Machine-learning estimates, not calculations

## Fm-3m Al(111) on I4/mcm TlInTe2(100)
surrogate r2SCAN+rVV10 results
remark: this method failed a lab check: work of separation
work of separation: 0.38 J/m^2

## hexagonal Hf(101̄0)/tetragonal TaO₂(100)
surrogate r2SCAN+rVV10 results
work of separation: 3.64 J/m^2

## tetragonal CuAu(101)/tetragonal ZnSnAs₂(101)
surrogate r2SCAN+rVV10 results
remark: this method failed a lab check: work of separation
work of separation: 1.19 J/m^2

## Pd(111)/ScPO₄(100) (zircon type) interface
surrogate r2SCAN+rVV10 results
remark: this method failed a lab check: a work of adhesion's change between two substrates
work of separation: 0.83 J/m^2

## fcc Rh(100)/tetragonal Cu₂S(101)
surrogate r2SCAN+rVV10 results
remark: this method failed a lab check: work of separation
work of separation: 2.75 J/m^2

## cubic RbI(100)/SiO₂(100) (P4₁2₁2)
surrogate r2SCAN+rVV10 results
work of separation: 1.07 J/m^2

## tetragonal TiH₂(112)/α-MoGe₂(001)
surrogate r2SCAN+rVV10 results
work of separation: 2.51 J/m^2

## cubic ZrRu(110)/rhombohedral Ti₂O₃(112̄0)
surrogate r2SCAN+rVV10 results
work of separation: 3.07 J/m^2

## Immm CsS(101) on Fm-3m KF(100)
surrogate r2SCAN+rVV10 results
work of separation: 0.19 J/m^2

## fcc Al(100)/rhombohedral Ti₅Al₂C₃(0001)
surrogate r2SCAN+rVV10 results
work of separation: 3.97 J/m^2

## bcc V(111)/trigonal La₂O₂Se(0001)
surrogate r2SCAN+rVV10 results
remark: this method failed a lab check: work of separation
work of separation: 2.84 J/m^2

## I4/mcm Ta2B(101) on I41md NbP(001)
surrogate r2SCAN+rVV10 results
work of separation: 4.61 J/m^2

## orthorhombic PtSi(011)/FeB-type ZrGe(001)
surrogate r2SCAN+rVV10 results
work of separation: 2.08 J/m^2

## Pm-3m ScPt(110) on R-3m Sr2NBr(0001)
surrogate r2SCAN+rVV10 results
remark: this method failed a lab check: work of separation
work of separation: 0.49 J/m^2

## tetragonal SrMoO₄(001)/cubic PbTiO₃(100)
surrogate r2SCAN+rVV10 results
work of separation: 1.3 J/m^2

## C2/m Nb6C5(021) on Fm-3m NaCl(100)
surrogate r2SCAN+rVV10 results
remark: this method failed a lab check: work of separation
work of separation: 0.67 J/m^2